Formula & Method & Remark & Mass per unit volume [g cm⁻³] \\
\hline
non-crystalline Ti$_{47}$N$_{53}$ (at.%) & ML-r2SCAN meta-GGA & a learned potential made the glass & 4.5 \\
amorphous As15Ge4Se81 & ML-r²SCAN+rVV10 & a learned potential made the glass & 4.3 \\
a-Fe$_{56}$Co$_{21}$Ge$_{13}$B$_{10}$ (at.%) & ML-r2SCAN meta-GGA & a learned potential made the glass & 7.8 \\
amorphous La41Al35Ba12Ge12 oxide & ML-r²SCAN+rVV10 & a learned potential made the glass & 5.0 \\
non-crystalline In$_4$Ge$_{24}$Se$_{72}$ (at.%) & ML-r²SCAN+rVV10 & a learned potential made the glass & 4.3 \\
non-crystalline (SiO$_2$)$_{0.684}$(P$_2$O$_5$)$_{0.171}$(B$_2$O$_3$)$_{0.145}$ & ML-r²SCAN+rVV10 & a learned potential made the glass & 2.2 \\
amorphous Sc74B12Ba14 & ML-r2SCAN meta-GGA & a learned potential made the glass & 3.4 \\
non-crystalline La₀.₆₁Hf₀.₃₉O₁.₅₂N₀.₁₁ & ML-r²SCAN+rVV10 & a learned potential made the glass & 7.4 \\
non-crystalline Ge$_{34}$Si$_{10}$S$_{56}$ (at.%) & ML-r²SCAN+rVV10 & a learned potential made the glass & 3.1 \\
non-crystalline (SiO$_2$)$_{0.732}$(Nb$_2$O$_5$)$_{0.22}$(GeO$_2$)$_{0.049}$ & ML-r²SCAN+rVV10 & a learned potential made the glass & 3.0 \\
amorphous Te44Nb36S20 oxide & ML-r²SCAN+rVV10 & a learned potential made the glass & 4.7 \\
non-crystalline Hf$_{0.43}$Zr$_{0.4}$Y$_{0.17}$O$_{1.346}$N$_{0.38}$ & ML-r²SCAN+rVV10 & a learned potential made the glass & 7.3 \\
amorphous Si74Ge14Al7Zn5 oxide & ML-r²SCAN+rVV10 & a learned potential made the glass & 2.5 \\
non-crystalline (Y$_2$O$_3$)$_{0.496}$(HfO$_2$)$_{0.346}$(La$_2$O$_3$)$_{0.079}$(ZrO$_2$)$_{0.079}$ & ML-r²SCAN+rVV10 & a learned potential made the glass & 6.2 \\
non-crystalline (In$_2$O$_3$)$_{0.471}$(ZnO)$_{0.426}$(SnO$_2$)$_{0.103}$ & ML-r²SCAN+rVV10 & a learned potential made the glass & 6.6 \\
non-crystalline (GeO$_2$)$_{0.4}$(MgO)$_{0.31}$(CaO)$_{0.25}$(ZrO$_2$)$_{0.04}$ & ML-r²SCAN+rVV10 & a learned potential made the glass & 3.9 \\
amorphous Zr45Si19Co36 & ML-r2SCAN meta-GGA & a learned potential made the glass & 6.9 \\
non-crystalline Ge$_{10}$Sb$_{38}$Se$_{52}$ (at.%) & ML-r²SCAN+rVV10 & a learned potential made the glass & 5.1 \\
non-crystalline Nb$_{0.82}$B$_{0.11}$Ca$_{0.07}$O$_{0.362}$N$_{1.282}$ & ML-r²SCAN+rVV10 & a learned potential made the glass & 4.9 \\
non-crystalline (HfO$_2$)$_{0.523}$(Al$_2$O$_3$)$_{0.163}$(ZrO$_2$)$_{0.209}$(SiO$_2$)$_{0.105}$ & ML-r²SCAN+rVV10 & a learned potential made the glass & 6.6 \\
amorphous Zn30Al31In29Ga10 oxide & ML-r²SCAN+rVV10 & a learned potential made the glass & 5.2 \\
non-crystalline Hf$_{0.53}$La$_{0.32}$Al$_{0.15}$O$_{1.489}$N$_{0.184}$ & ML-r²SCAN+rVV10 & a learned potential made the glass & 7.6 \\
non-crystalline (Nb$_2$O$_5$)$_{0.361}$(B$_2$O$_3$)$_{0.143}$(SiO$_2$)$_{0.256}$(GeO$_2$)$_{0.241}$ & ML-r²SCAN+rVV10 & a learned potential made the glass & 3.4 \\
non-crystalline (In$_2$O$_3$)$_{0.869}$(SiO$_2$)$_{0.131}$ & ML-r²SCAN+rVV10 & a learned potential made the glass & 6.6 \\
non-crystalline (La$_2$O$_3$)$_{0.399}$(PbO)$_{0.517}$(ZrO$_2$)$_{0.084}$ & ML-r²SCAN+rVV10 & a learned potential made the glass & 6.9 \\
non-crystalline As$_5$Te$_{68}$S$_{27}$ (at.%) & ML-r²SCAN+rVV10 & a learned potential made the glass & 5.0 \\
non-crystalline Ge$_7$Sb$_{13}$Te$_{23}$S$_{57}$ (at.%) & ML-r²SCAN+rVV10 & a learned potential made the glass & 3.9 \\
amorphous In65Ga21Sn14 oxide & ML-r²SCAN+rVV10 & a learned potential made the glass & 6.6 \\
amorphous Cu59Hf36Bi5 oxide & ML-r²SCAN+rVV10 & a learned potential made the glass & 7.7 \\
non-crystalline (Nb$_2$O$_5$)$_{0.344}$(Ta$_2$O$_5$)$_{0.256}$(TiO$_2$)$_{0.4}$ & ML-r²SCAN+rVV10 & a learned potential made the glass & 5.3 \\
non-crystalline (SiO$_2$)$_{0.693}$(Bi$_2$O$_3$)$_{0.307}$ & ML-r²SCAN+rVV10 & a learned potential made the glass & 5.7 \\
non-crystalline (ZnO)$_{0.66}$(SnO$_2$)$_{0.34}$ & ML-r²SCAN+rVV10 & a learned potential made the glass & 6.1 \\